Within ML-r²SCAN, Pd₃RuAs₄ (palladium ruthenium arsenide) (I4/mmm) is found to have a modulus of rigidity of 35 GPa.
The (0001) face of Hf₃Co₃Ga₂ intermetallic (R3m) was studied in ML-RPBE, where its ΔE_ads(CO) at the RPBE level equals -2.0 eV.
Within ML-r²SCAN+rVV10, FrNa₂LiBr₄ (francium sodium lithium bromide) (Cmcm) is found to have a CBM effective mass of 0.4 m0.
Within ML-r²SCAN with HSE06 band edges, a Mn-for-In substitution (Mn_In) in InAl₃P₄ (indium aluminum phosphide) (P4̄3m) (in the growth regime where the defect forms most readily) (remark: further charges may be stable) is found to have a formation energy for E_F in the middle of the band gap of 0.7 eV.
CuNbF₆ (copper niobium fluoride) (Cmmm) was studied in ML-r²SCAN+U, where its ΔH_f equals -2.8 eV atom⁻¹.
Within ML-r²SCAN+rVV10 with HSE06 band edges, P3̄m1 Ta₂C(101̄0)/Pnma YAlO₃(100) (remark: this method failed a lab check) is found to have a Schottky barrier to the conduction band of 2.6 eV.
Within ML-r²SCAN+rVV10, Ba₃Ca₃Y₂Te₃O₁₅ (Cmce) is found to have a modulus of rigidity of 50 GPa.
Within ML-r²SCAN, the (100) face of NaMnIn₂Cl₅ (sodium manganese indium chloride) (P4/nbm) is found to have a specific surface energy of 0.1 J/m^2.
Within ML-r²SCAN+rVV10, U3Zn2H10Cl7 (P21) is found to have an effective mass of a hole (m*_h) of 32 m0.
CdCuF₄ (cadmium copper fluoride) (Pnc2) was studied in ML-r²SCAN, where its CBM effective mass equals 12 m0.
Within ML-r²SCAN, the (102) surface of Pd2IrMn (P4/mmm) is found to have a workfunction of 4.9 eV.
The (010) face of Fr₃Sc₂V₃O₁₂ (francium scandium vanadium oxide) (C2/c) was studied in ML-r²SCAN, where its IP equals 5.4 eV.